Q: What does ML-r²SCAN give for the (100) face of CsSr3AcIr3PdO15 (P-1)?
A: The surface energy is 0.58 J/m2.

Task: estimate the ML-r²SCAN result for Sr4Mo4O11 (Pba2) (remark: without LO-TO splitting).
Answer: highest zone-center phonon 751 cm-1

Task: estimate the ML-optB86b-vdW result for V2MoS6 (Cm).
Answer: predicted band gap 0.03 eV

Task: estimate the ML-r²SCAN result for MgGe2O5 (C2/c) (at 300 K).
Answer: isotopically pure lattice thermal conductivity 11.6 W/(m K)

Task: estimate the ML-r²SCAN result for Tl2PO2F3 (Pnma).
Answer: hole mass 1.81 m_e

Task: estimate the ML model of a dielectric-dependent hybrid+SOC result for the NaTa0.25Sb0.75O3/PbTiO3 interface, coherently strained to (001)-oriented LaAl0.5Ga0.5O3 (remark: this method failed a lab check).
Answer: hole barrier from the first layer into the second -2.12 eV

Q: What does ML-r²SCAN give for KBaHfTaO6 (P4/nmm)?
A: The formation energy is -3.32 eV/atom.

Q: What does ML-r2SCAN+rVV10 with HSE06 band edges give for F-43m ScNiBi(110) on a P-421m BaSe3(001) substrate?
A: The valence offset (film less substrate) is 1.46 eV.

Task: estimate the ML-r2SCAN+U result for alpha-SrCr2O4.
Answer: bulk modulus 134 GPa

Task: estimate the ML-r²SCAN result for CaSm5Hf3Zr3Bi5 (I-42d).
Answer: formation energy -0.57 eV/atom

Q: What does ML-r²SCAN give for a pair of Rh_Ca and Ca_Rh antisite defects in CaRh2O4 (Fd-3m) (charge: 0)?
A: The energy to exchange two nearby atoms is 2.25 eV.

Q: What does ML-HSE06 give for Zr_Y in RbY4TaO9 (P21/m) (remark: further charges may be stable)?
A: The transition level above valence band (+1/0) is 4.78 eV.

Q: What does ML-r2SCAN+rVV10 with HSE06 band edges give for the interface between Ni(111) and InTaO4(−111) (wolframite structure)?
A: The electron barrier is 2.11 eV.

Q: What does ML-r2SCAN+rVV10 with HSE06 band edges give for Fm-3m BaF2(111) on a Fm-3m HfO2(111) substrate?
A: The valence offset (film less substrate) is -2.66 eV.

Q: What does an ML model of a learned potential give for non-crystalline silicon titanium oxynitride (Si0.58Ti0.42O1.128N0.581)?
A: The density is 3.23 g/cm³.

Task: estimate the ML-r²SCAN result for the (001) face of Mg9Sc10Al4ZnPt8 (P4/mmm).
Answer: surface energy 1.03 J/m2

Task: estimate the ML-r2SCAN+rVV10 result for the interface between Pb(111) and PtSi(111) (MnP structure) (remark: this method failed a lab check).
Answer: work of separation 1.45 J/m²

Task: estimate the ML-r²SCAN result for In3MoMn8 (P1).
Answer: plasma frequency 1.52 eV

Task: estimate the ML-r2SCAN+rVV10 result for non-crystalline Hf0.55Se0.23S0.22 (remark: a learned potential made the glass).
Answer: formation energy -1.16 eV/atom

Q: What does ML-r2SCAN with HSE06's shift give for amorphous Hf67B24Ta9 oxide (remark: a learned potential made the glass; this method failed a lab check)?
A: The predicted Tauc gap is 5.21 eV.

Task: estimate the ML-r2SCAN+U result for CrIrSbS6 (P42nm).
Answer: hole mass 1.57 m_e

Q: What does ML-r²SCAN give for Ba4TiO6 (R-3c)?
A: The electron effective mass is 2.30 m_e.

Task: estimate the ML model of a learned potential result for non-crystalline SiTiOx (Si:Ti = 85:15).
Answer: density 2.28 g/cm³

Q: What does ML-r²SCAN give for Sm2BiSb (R-3m)?
A: The plasma frequency is 2.13 eV.

Task: estimate the ML-r2SCAN with HSE06 band edges result for the Nb4N5–N-terminated diamond(111) interface (remark: this method failed a lab check).
Answer: electron barrier 1.26 eV

Q: What does ML-HSE06 give for Bi2BrCl3 (P42/ncm)?
A: The predicted band gap is 2.02 eV.

Q: What does ML-r²SCAN give for TiHf2Ru2PtSnZrTe (Imm2)?
A: The shear modulus is 74 GPa.

Task: estimate the ML-r²SCAN result for crystalline Mo3WN4 on an a-HfSiO4 substrate (remark: a learned potential made the glass).
Answer: unrelaxed work of separation 1.30 J/m²

Q: What does ML-HSEsol give for Ga4GeS4 (Pa-3)?
A: The electronic permittivity is 6.96.

Q: What does ML-r2SCAN+rVV10 give for Fm-3m NaCl(100) on F-43m ZnTe(110) (remark: this method failed a lab check)?
A: The work of separation is 0.15 J/m².

Task: estimate the ML-r2SCAN+D3 result for non-crystalline Se0.58As0.19Si0.13Ge0.1 (remark: a learned potential made the glass).
Answer: predicted gap without tail states 1.86 eV

Task: estimate the ML-PBEsol result for the (113) face of K13Al2 (P-1).
Answer: surface energy 0.12 J/m2